Ag2CuP4O12 (#15)
functional: ML-r2SCAN meta-GGA
optical permittivity ε_opt: 2.97

PdGa(100)/Au(111) junction, coincidence cell 2
functional: ML-r2SCAN+rVV10
remark: this method failed a lab check
ideal work of separation (W_sep): 2.20 J/m^2